Neural-network predictions for possibly hypothetical materials (not calculations):

When AgIrF<sub>6</sub> (space group I-4m2, #119) is calculated with ML-r2SCAN shifted to the HSE06 gap, the long-wavelength refractive index is 1.84.